ML-r²SCAN predicts that the (100) surface of Ta2WMo6 in C2/m has an electron work function of 3.86 eV. ML-r²SCAN+U gives Sr2ZnOsO6 in C2/m (at 300 K) a lattice contribution to thermal conductivity in the isotopically pure limit of 2.24 W m-1 K-1. ML-r²SCAN predicts that NaTlOsF₆ in P312 has a ΔE_f of -2.19 eV per atom. ML-r²SCAN predicts that the (010) surface of La2SiS4Te in Pbcm has an IP of 5.58 eV. ML-G0W0 with spin-orbit coupling predicts that Th₄In₁₀Si₆O₃₅ in R3m has a predicted energy gap of 4.60 eV. ML-r²SCAN predicts that Pb₁₆TiAl₁₅O₄₈ in P1 has a bulk modulus of 139 GPa. ML-r²SCAN+rVV10 predicts that MgAl₂Cl₈ in P4₃32 has an effective hole mass of 10.9 m_e. ML-r²SCAN gives a (010) slab of double perovskite Ca₂GaTaO₆ an E_surf of 1.42 J/m2. ML-r²SCAN+rVV10 gives a (100) slab of ordered Sn₀.₇₅Ge₀.₂₅O₂ in C2/c an IP of 7.94 eV. ML-r²SCAN+rVV10 gives LuO in C2/m a predicted energy gap of 0.00 eV. ML-r²SCAN+rVV10 predicts that an α-W(110)/NaCl-type ThGe(100) junction (remark: this method failed a lab check) has an interfacial work of separation of 3.41 J/m2. ML-HSE predicts that amorphous Si77Y19Al4 oxynitride with 29% N (remark: a learned potential made the glass) has a predicted energy gap including band tails of 4.64 eV. ML-r²SCAN gives the a-HfO₂/crystalline SnBe interface, interfacial oxygen 4.5 nm⁻² (remark: a learned potential made the glass) an unrelaxed W_ad of 3.34 J/m2. ML-r²SCAN on a learned potential's paths predicts that vacancy-mediated Al self-diffusion in Ti₃Al₄C₆ in R3̄m (path: the easiest) has a migration energy ΔE_m of 1.16 eV. ML-HSE gives Li₂AgSb in F4̄3m a predicted energy gap of 0.83 eV. ML-r²SCAN+rVV10 gives the (20-21) surface of NaScSnN2 in P63mc an IP of 3.40 eV. ML-r²SCAN+U+rVV10 gives Na₃PuI₆ in C2 an electron effective mass of 35 m_e. ML-r²SCAN+rVV10 predicts that amorphous Si36Ti8Te32Se24 (remark: a learned potential made the glass) has a formation energy per atom of -0.23 eV per atom. ML-r²SCAN predicts that a (201̄) slab of BaPtGaO in Cm has an E_surf of 0.72 J/m2. ML-HSE gives Na₂YAlS₄O₁₆ in R3̄m a predicted energy gap of 7.36 eV. ML-r²SCAN+rVV10 gives amorphous Hf₀.₅₂Sr₀.₄₈Ox (remark: a learned potential made the glass) a formation energy per atom of -3.53 eV per atom. ML-r²SCAN+U gives Ba4CrV3O12 in Cmmm (remark: without LO-TO splitting) a highest-frequency Γ mode without LO–TO splitting of 764 cm⁻¹. ML-r²SCAN gives the Ge(111)–TiH₂ interface an interface energy of 0.94 J/m2. ML-HSE06 + spin-orbit coupling predicts that a Cd₀.₃₁₂₅Mg₀.₆₈₇₅S/Ge heterostructure, strained to GaAs (001) (remark: this method failed a lab check) has a conduction band lineup (second layer measured from the first layer) of -0.10 eV. ML-r²SCAN predicts that amorphous W–Mg (62 at.% W and 38 at.% Mg) (remark: a learned potential made the glass) has a dens. of 11.37 g cm⁻³. ML-r²SCAN+D3 gives amorphous Ge25Si8S40Se27 (remark: a learned potential made the glass) a formation energy per atom of -0.30 eV per atom. ML-r²SCAN+rVV10 gives Re(0001) on B-ended VB2(0001) (aluminium diboride structure) (remark: this method failed a lab check) an interfacial work of separation of 5.10 J/m2. ML-r²SCAN gives CoAl2Se4 in P-42m a bulk modulus of 44.1 GPa. ML-r²SCAN with HSE06 band edges gives the InGaP₂(001)–Mg₂Y interface (remark: this method failed a lab check) an electron barrier height of 0.52 eV. ML-r²SCAN predicts that Ba3UN4 in P2/c has an effective hole mass of 1.36 m_e. ML-HSE predicts that Pt on Ag's site in BiAgPtS3 in P212121 (remark: further charges may be stable) has a charge-state transition level (1+/0) referenced to the VBM of 0.59 eV. ML-r²SCAN predicts that Sr₅PdGd₂ in Pbam has a predicted energy gap of 0.00 eV.